ML estimates for materials that may not exist

formula & space group & case & functional & remark & result \\
\hline
KBeInF6 & No. 11 & - & ML-r2SCAN & - & electronic permittivity 2.05 \\
CdZnTe2 (001)–IrTe2 interface & - & - & ML-r2SCAN & - & interface energy 0.73 J/m² \\
crystalline LuC on amorphous HfO2 & - & - & ML-r2SCAN & a learned potential made the glass & unrelaxed work of separation 3.81 J/m² \\
ZnO (000-1)–GdB2 interface & - & - & ML-r2SCAN with HSE06 band edges & this method failed a lab check; 4f levels left out & electron barrier -0.13 eV \\
ZnRhAs (101) surface & No. 62 & - & ML-r2SCAN & - & work function 4.51 eV \\
CaZnAl2GeS3 & No. 4 & - & ML-HSE06 & - & estimated band gap 1.95 eV \\
LaLuCo4Pt4O17 & Fd-3m & at 300 K & ML-r2SCAN & - & isotopically pure lattice thermal conductivity 10.4 W/(m K) \\
PbSe & No. 225 & Pb vacancy (v_{Pb}) diffusion, ion charge: 2, path: the easiest & ML-r2SCAN+rVV10 on a learned potential's paths & - & migration barrier 1.62 eV \\